# Approximate values from a learned model for materials that may not exist

Within ML-r2SCAN+rVV10, ZnZrSe3 (P21/m) (at 300 K) is found to have a τ_median of heat-conducting phonons of 17.4 ps.
Within ML-r2SCAN, LaLuTa2O8 (#15) (T/K = 300) is found to have a τ_median of heat-conducting phonons of 7.7 ps.
Within ML-r2SCAN+rVV10, PdSb2S4 (#12) (T/K = 300) is found to have a τ_median of heat-conducting phonons of 7.6 ps.
Within ML-r2SCAN+rVV10, Al2PAs (#115) (T/K = 300) is found to have a τ_median of heat-conducting phonons of 91 ps.